Estimates for ideal, clean interfaces

| crystal | theory | work of separation [J/m²] |
|---|---|---|
| tetragonal AlInP2(100) [zincblende (110)] on a cubic Li2S(110) substrate | surrogate r2SCAN+rVV10 | 1.5 |